amorphous Si0.7Al0.3O1.85 on 3C-SiC | ML-r2SCAN with hybrid band edges (remark: a learned potential made the glass; this method failed a lab check) | conduction band offset ΔE_c (positive if lower in 3C-SiC): 3.42 eV
a-Hf2Y2O7/silicon gate stack | ML-r2SCAN with hybrid band edges (remark: a learned potential made the glass; this method failed a lab check) | conduction band offset ΔE_c (positive if lower in Si): 1.64 eV
a-Ti0.6Nd0.4O1.8/gallium nitride gate stack | ML-r2SCAN with hybrid band edges (remark: a learned potential made the glass; this method failed a lab check; 4f levels left out) | conduction band offset ΔE_c (positive if lower in GaN): 1.08 eV
a-Zr0.8Ho0.2O1.9/silicon gate stack | ML-r2SCAN with hybrid band edges (remark: a learned potential made the glass; this method failed a lab check; 4f levels left out) | conduction band offset ΔE_c (positive if lower in Si): 1.24 eV
a-Hf0.9Ga0.1O1.67N0.19/4H-SiC gate stack | ML-r2SCAN with hybrid band edges (remark: a learned potential made the glass; this method failed a lab check) | conduction band offset ΔE_c (positive if lower in 4H-SiC): 0.62 eV
a-Ta0.6Si0.4O2.3/indium arsenide gate stack | ML-r2SCAN with hybrid band edges (remark: a learned potential made the glass; this method failed a lab check) | conduction band offset ΔE_c (positive if lower in InAs): 2.98 eV
a-Sc0.5Ti0.5O1.07N0.46/gallium nitride gate stack | ML-r2SCAN with hybrid band edges (remark: a learned potential made the glass; this method failed a lab check) | conduction band offset ΔE_c (positive if lower in GaN): 0.47 eV
a-Sn0.7Ti0.3O2/4H-SiC gate stack | ML-r2SCAN with hybrid band edges (remark: a learned potential made the glass; this method failed a lab check) | conduction band offset ΔE_c (positive if lower in 4H-SiC): -1.16 eV
amorphous Si0.8Ga0.2O1.63N0.18 on AlGaAs2 | ML-r2SCAN with hybrid band edges (remark: a learned potential made the glass; this method failed a lab check) | conduction band offset ΔE_c (positive if lower in AlGaAs2): 1.84 eV
a-Tm0.7P0.3O2.15/single-layer tungsten disulfide gate stack | ML-r2SCAN with hybrid band edges (remark: a learned potential made the glass; this method failed a lab check; 4f levels left out) | conduction band offset ΔE_c (positive if lower in WS2): 2.76 eV
a-Ta0.6Si0.4O2.3/gallium antimonide gate stack | ML-r2SCAN with hybrid band edges (remark: a learned potential made the glass; this method failed a lab check) | conduction band offset ΔE_c (positive if lower in GaSb): 1.63 eV
a-Sr0.7Al0.3O0.84N0.21/InGaP2 gate stack | ML-r2SCAN with hybrid band edges (remark: a learned potential made the glass; this method failed a lab check) | conduction band offset ΔE_c (positive if lower in InGaP2): 0.98 eV
a-P2O5/silicon gate stack | ML-r2SCAN with hybrid band edges (remark: a learned potential made the glass; this method failed a lab check) | conduction band offset ΔE_c (positive if lower in Si): 3.93 eV
a-GaNdO3/silicon gate stack | ML-r2SCAN with hybrid band edges (remark: a learned potential made the glass; this method failed a lab check; 4f levels left out) | conduction band offset ΔE_c (positive if lower in Si): 1.05 eV
a-Al0.6Zr0.4O1.7/Si3Ge gate stack | ML-r2SCAN with hybrid band edges (remark: a learned potential made the glass; this method failed a lab check) | conduction band offset ΔE_c (positive if lower in Si3Ge): 1.73 eV
a-Er0.7Hf0.3O1.41N0.16/gallium nitride gate stack | ML-r2SCAN with hybrid band edges (remark: a learned potential made the glass; this method failed a lab check; 4f levels left out) | conduction band offset ΔE_c (positive if lower in GaN): 1.48 eV
a-Y0.7Be0.3N1.8/indium phosphide gate stack | ML-r2SCAN with hybrid band edges, after melting in r2SCAN (remark: this method failed a lab check) | conduction band offset ΔE_c (positive if lower in InP): 1.20 eV
a-InScO3/4H-SiC gate stack | ML-r2SCAN with hybrid band edges (remark: a learned potential made the glass; this method failed a lab check) | conduction band offset ΔE_c (positive if lower in 4H-SiC): -1.25 eV
a-Sc0.9Zn0.1O1.45/gallium nitride gate stack | ML-r2SCAN with hybrid band edges (remark: a learned potential made the glass; this method failed a lab check) | conduction band offset ΔE_c (positive if lower in GaN): 1.63 eV
a-AlO0.33N0.78/InGaSb2 gate stack | ML-r2SCAN with hybrid band edges (remark: a learned potential made the glass; this method failed a lab check) | conduction band offset ΔE_c (positive if lower in InGaSb2): 2.22 eV
a-La0.8Y0.2O1.29N0.14/single-layer tungsten disulfide gate stack | ML-r2SCAN with hybrid band edges (remark: a learned potential made the glass; this method failed a lab check) | conduction band offset ΔE_c (positive if lower in WS2): 2.84 eV
a-N0.8Sc0.2O2.3/gallium nitride gate stack | ML-r2SCAN with hybrid band edges (remark: a learned potential made the glass; this method failed a lab check) | conduction band offset ΔE_c (positive if lower in GaN): 2.59 eV
a-AlO1.29N0.14/4H-SiC gate stack | ML-r2SCAN with hybrid band edges (remark: a learned potential made the glass; this method failed a lab check) | conduction band offset ΔE_c (positive if lower in 4H-SiC): 0.80 eV
a-Zr0.6Hf0.4O1.71P0.19/4H-SiC gate stack | ML-r2SCAN with hybrid band edges (remark: a learned potential made the glass; this method failed a lab check) | conduction band offset ΔE_c (positive if lower in 4H-SiC): 0.52 eV
a-Mg0.8Zr0.2O1.46Lu0.16/gallium arsenide gate stack | ML-r2SCAN with hybrid band edges (remark: a learned potential made the glass; this method failed a lab check) | conduction band offset ΔE_c (positive if lower in GaAs): 1.84 eV
a-Dy0.5Si0.5O1.5N0.17/gallium nitride gate stack | ML-r2SCAN with hybrid band edges (remark: a learned potential made the glass; this method failed a lab check; 4f levels left out) | conduction band offset ΔE_c (positive if lower in GaN): 2.59 eV
a-Si0.6Hf0.4O1.71N0.19/InGaAs2 gate stack | ML-r2SCAN with hybrid band edges (remark: a learned potential made the glass; this method failed a lab check) | conduction band offset ΔE_c (positive if lower in InGaAs2): 3.67 eV
a-Sr0.7Zr0.3O1.3/silicon gate stack | ML-r2SCAN with hybrid band edges (remark: a learned potential made the glass; this method failed a lab check) | conduction band offset ΔE_c (positive if lower in Si): 1.26 eV
amorphous Hf0.5Ge0.5O1.45N0.36 on Ge | ML-r2SCAN with hybrid band edges (remark: a learned potential made the glass; this method failed a lab check) | conduction band offset ΔE_c (positive if lower in Ge): 1.86 eV
a-HfPbO3/InGaP2 gate stack | ML-r2SCAN with hybrid band edges (remark: a learned potential made the glass; this method failed a lab check) | conduction band offset ΔE_c (positive if lower in InGaP2): 0.78 eV
amorphous Ba0.7Y0.3O1.15 on 4H-SiC | ML-r2SCAN with hybrid band edges (remark: a learned potential made the glass; this method failed a lab check) | conduction band offset ΔE_c (positive if lower in 4H-SiC): -0.39 eV
a-Sn0.7Ga0.3O1.85/gallium nitride gate stack | ML-r2SCAN with hybrid band edges (remark: a learned potential made the glass; this method failed a lab check) | conduction band offset ΔE_c (positive if lower in GaN): -0.96 eV